Estimated by a model fitted to DFT

Task: estimate the ML-HSE06 result for C at an As site paired with a Ta atom occupying a Ga site in ZB GaAs (remark: shallow levels aren't counted).
Answer: transition level below conduction band (0/-1) 0.11 eV

Task: estimate the estimated r2SCAN result for Au_i in the +1 charge state in ZnSe (zinc-blende).
Answer: activation energy for migration 0.45 eV

Q: What does ML-estimated HSE06 give for the F_N-Ga_i complex in wurtzite GaN (P63mc)?
A: The binding energy (positive if they attract) (F_N(0) + Ga_i(+1) + e⁻ → F_N–Ga_i(0)) is 1.93 eV.

Q: What does estimated HSE06 give for the first-neighbour pair formed by Sc occupying one Zr site and one Be atom in place of a host Zr atom in HfZrO4 (Pc) (an ordered alloy) (remark: shallow levels aren't counted)?
A: The location of ε(+1/0) above the valence band edge is 0.86 eV.

Q: What does estimated HSE06 give for a carbon atom occupying an oxygen site next to yttrium replacing a beryllium atom in α-BeO (remark: shallow levels aren't counted)?
A: The +4/+3 thermodynamic level below the CBM is 8.72 eV.

Task: estimate the surrogate HSE06 result for substitutional Ta on the In site immediately neighbouring a single Be atom replacing In in zinc-blende InP (remark: shallow levels aren't counted).
Answer: depth of the +1/0 level below the CBM 0.12 eV

Q: What does ML-HSE06 give for Fe on B's site next to Mg on B's site in BN (F-43m) (remark: shallow levels aren't counted)?
A: The +1/0 charge-state transition energy above the VBM is 0.79 eV.

Task: estimate the surrogate HSE06 result for the C_O-K_Hf complex in baddeleyite-type HfO2.
Answer: pair binding energy at total charge +5 3.74 eV